Output of a DFT surrogate (not calculations).

ML-PBEsol run on In3Te4 in C2/m finished: ρ(300 K) = 69 μΩ-cm
ML-r2SCAN run on Zr9Sc3Ni2Ag6 in Pca21 finished: ρ(300 K) = 123 μΩ-cm